## single-layer MoTe2/Ta2Zr2O9 interface
ML-r²SCAN with hybrid band edges results
remark: a learned potential made the glass; this method failed a lab check
ΔEc (barrier for electrons): 0.83 eV

## SiGe/Si0.6Ho0.4O1.8 interface
ML-r²SCAN with hybrid band edges results
remark: a learned potential made the glass; this method failed a lab check; 4f levels left out
ΔEc (barrier for electrons): 2.82 eV